La3Mg3AlGe4C3 (P-3c1) by ML-DFT-r2SCAN -> energy of formation -0.40 eV per atom
Al2TcWSe4S3 (P3m1) by ML-DFT-HSE06 -> electronic permittivity 8.4
Sn2Te3 (R-3), (Te_Sn + Sn_Te) defect complex, charge: 0 by ML-r2SCAN+rVV10 -> energy to exchange two nearby atoms 1.17 eV
amorphous La–Si–Ba–Al–O (23.2 at.% La, 6.8 at.% Si, 6.4 at.% Ba, 3.6 at.% Al and 60.1 at.% O) by ML-r2SCAN+rVV10 (remark: a learned potential made the glass) -> Young's modulus 70 GPa
P42/mnm TiO2(100) on C2/m In2Si2O7(110) by ML-r2SCAN+rVV10 with HSE06 band edges -> valence offset (film less substrate) 0.73 eV
Co4PdZn5 (P4/mmm) by ML-DFT-r2SCAN -> plasma frequency 4.84 eV
(20-21) Zr2GdN surface (P6_3/mmc) by ML-r2SCAN+rVV10 -> surface energy 1.70 J/m²
La6Tm2Ni4Sn7Pb (P21/m) by ML-DFT-HSE06 (remark: 4f levels left out) -> predicted band gap 0.00 eV
Mg4VO5 (C2/m), vanadium vacancy hopping, ion charge: 2, path: the easiest by ML-r2SCAN+U on a learned potential's paths -> migration barrier 2.19 eV
CdAu2SnSe3S (Cm) by ML-r2SCAN+rVV10 -> energy of formation -0.26 eV per atom
LiCd2Mg2InS6 (P2_1), P substituting for S (P_S) by an ML model of the study of a defect (r2SCAN+rVV10, against HSE06's band edges, with one trapped carrier's self-interaction removed) (remark: further charges may be stable) -> defect's formation energy in mid-gap, under the growth that favours it 1.70 eV
MoO3(100) (molybdite structure) covered by Au(001) by ML-r2SCAN+rVV10 with HSE06 band edges -> electron barrier 0.41 eV